Surrogate-model predictions for real and hypothetical materials:

Q: What does ML-DFT (r2SCAN) give for Sc3CS2 [C2/m]?
A: The predicted VBM–CBM gap is 0.00 eV.

Task: estimate the ML-DFT (r2SCAN) result for Ca4Pt3 [Imma].
Answer: predicted VBM–CBM gap 0.00 eV